Estimates, from a fitted model

# ML-estimated shear modulus [GPa]; ML-estimated formation enthalpy [eV/atom]; ML-estimated melting point [K]
ErCuCl<sub>5</sub> is 9, -1.78, 775
FeZrCu (P63/mmc) is 57, -0.22, 1387
Ti2SiSn is 64, -0.60, 1681
EuS<sub>10</sub> is 9, -0.49, 576
ZrSc is 33, -0.12, 1714
Cu9Si7Sm2Zn3 is 68, -0.34, 1352
Al0.336Co6.32Sb0.464W0.88 is 80, -0.04, 1505
Ti<sub>2</sub>AlC<sub>0.61</sub>N<sub>0.39</sub> is 120, -0.93, 2325
Ni(FeB)<sub>2</sub> (Cmmm) is 110, -0.28, 1587
YSiSbPt is 47, -0.94, 1605
Ga<sub>0.14</sub>In<sub>0.86</sub>Ag<sub>2</sub>Se<sub>3</sub> is 12, -0.37, 1029
NbTiRu is 74, -0.43, 2016
MgHg<sub>3</sub>B<sub>2</sub>SO<sub>10</sub> is 31, -1.72, 1088
Ta<sub>0.7</sub>Hf<sub>0.3</sub>C<sub>1.92</sub> is 200, -0.50, 3184
FeCoPd is 64, -0.10, 1507
Nb<sub>0.885</sub>B<sub>1.8</sub>C<sub>0.2</sub> is 200, -0.65, 2942
Nb0.96Ta0.04N2 is 180, -0.76, 2037
Si<sub>6</sub>SbH<sub>3</sub>O is 18, -0.25, 740
NbFePt is 100, -0.43, 1850
Ta<sub>0.94</sub>V<sub>0.06</sub> is 68, -0.01, 2949
CONI is 5.6, -0.05, 426
Zr<sub>0.95</sub>C<sub>0.05</sub>N<sub>0.935</sub> is 160, -1.88, 3307
SrNd<sub>2</sub>Ga<sub>2</sub>O<sub>7</sub> is 80, -3.09, 1861
Sc<sub>4</sub>In<sub>2</sub>Fe<sub>3</sub>Si<sub>6</sub> is 71, -0.61, 1530
BrCl<sub>5</sub> is 4.1, -0.14, 189
KBaF3 is 19, -3.67, 1324
Zn<sub>2</sub>P<sub>7</sub> is 42, -0.24, 1105
Na<sub>3</sub>Ta<sub>2</sub>BiO<sub>8</sub> is 51, -2.45, 1454
Mg<sub>2</sub>Ge<sub>0.0079</sub>Si<sub>0.7821</sub>Sn<sub>0.2</sub>Sb<sub>0.01</sub> is 44, -0.24, 1285
Ca<sub>10</sub>As<sub>6</sub>SO<sub>24</sub> is 33, -2.60, 1524
NaBr0.1Cl0.9 is 14, -2.10, 1013
BaS<sub>5</sub> is 10, -0.85, 770